Surrogate-model predictions

crystal, space group, case, functional, remark, result
cubic Y2O3, Ia-3, complex of the Fe_Y substitutional defect and a single Si atom replacing Y at nearest-neighbour separation, estimated HSE06, shallow levels aren't counted, ε(+1/0) above the valence band maximum 2.87 eV
quartz-type GeO2, -, In_Ge-N_i pair, ML-predicted HSE06, shallow levels aren't counted, ε(+2/+1) referenced to the valence band edge 0.25 eV